Estimates for ideal, clean interfaces

compound; functional; remark; work of separation [J/m²]
Pnma CoB(110) on I4/mcm CuAl2(101); ML-estimated r2SCAN+rVV10; -; 3.75
tetragonal TiSb2(112) grown on orthorhombic Si2N2O(100); ML-estimated r2SCAN+rVV10; this method failed a lab check: work of separation; 2.82
TaN(10-11) (P-62m) grown on hexagonal BaAg5(10-10); ML-estimated r2SCAN+rVV10; -; 1.67
trigonal CaCd2P2(0001) grown on palmierite-type Ba3V2O8(0001); ML-estimated r2SCAN+rVV10; -; 0.49
GdFeO3-type SrRuO3(010) grown on B3 BeTe(110); ML-estimated r2SCAN+rVV10; this method failed a lab check: work of separation; 0.86
hexagonal Mg(10-11) grown on cubic LaP(100); ML-estimated r2SCAN+rVV10; this method failed a lab check: work of separation; 0.99
OsO2(110) with a Pb(111) overlayer; ML-estimated r2SCAN+rVV10; this method has passed no lab check, and failed one on pairs that react; 1.36
CsCl-type HoRh(110) grown on cubic TiCoSb(110); ML-estimated r2SCAN+rVV10; this method failed a lab check: work of separation; 2.89
Pnma IrGe(011) on F-43m AlP(100); ML-estimated r2SCAN+rVV10; this method failed a lab check: work of separation; 2.16
Fm-3m Pb(100) on Ibam Ba2ZnBi2(010); ML-estimated r2SCAN+rVV10; this method failed a lab check: work of separation; 0.71
hexagonal YB2(10-10) grown on rhombohedral PtTe(0001); ML-estimated r2SCAN+rVV10; -; 2.03
PbWO4(101) with a Nb(110) overlayer; ML-estimated r2SCAN+rVV10; this method failed a lab check: a work of adhesion's change between two substrates; 1.14
ScB2(10−11) with an Al(111) overlayer; ML-estimated r2SCAN+rVV10; this method has passed no lab check, and failed one on pairs that react; 2.32
3C-Ag(100) grown on cubic TbNiSb(100); ML-estimated r2SCAN+rVV10; this method failed a lab check: work of separation; 1.88
cubic HfO2(110) grown on cubic CdSe(110); ML-estimated r2SCAN+rVV10; -; 0.72
cubic LiZn(100) grown on orthorhombic perovskite KNbO3(010); ML-estimated r2SCAN+rVV10; this method failed a lab check: work of separation; 1.02